Machine-learning estimates, not calculations

interface between RuAl(110) and LiGaO2(010) (β-NaFeO2 structure) / estimated r2SCAN+rVV10 (remark: this method failed a lab check: a work of adhesion's change between two substrates) / interfacial cleavage energy: 1.9 J m-2